Within ML-r2SCAN, a neutral As vacancy in Cd3Si6O9As4 in P3 (As-rich) is found to have a net magnetic moment change Δμ of 1.00 μ_B.